Properties predicted by machine learning for possibly hypothetical materials (not first-principles results).

| compound | space group | functional | remark | highest Γ-point phonon frequency [1/cm] |
|---|---|---|---|---|
| YOI | P4/nmm | ML-r²SCAN+rVV10 | without LO-TO splitting | 527 |
| Tl2Sn4TeBr8 | I4/m | ML-HSEsol | without LO-TO splitting | 175 |
| potassium silicide | P-43n | ML-r²SCANh | without LO-TO splitting | 467 |
| Ge5Ti7O24 | Pc | ML-r²SCANh | without LO-TO splitting | 923 |